Estimates from a network trained on simulations.

amorphous SiO2/HfO2 with an oxide layer of 75% P and 25% Be; ML-r2SCAN meta-GGA (remark: a learned potential made the glass; this method failed a lab check; the HfO2 is largely crystalline); threshold-voltage change (ΔVTH) -0.312 V
rhombohedral Bi2Te3(0001)/tetragonal Mo2B(211) interface; ML-r2SCAN+rVV10 (remark: this method failed a lab check); interface separation energy 1.61 J/m²
amorphous Sb73Ti16Al11 oxynitride with 13% N; ML-r2SCAN meta-GGA (remark: a learned potential made the glass); E_form -1.87 eV/atom
Co2Ge5H5Rh3Sr5 (P4/mmm); ML-r2SCAN meta-GGA; bulk modulus B 64 GPa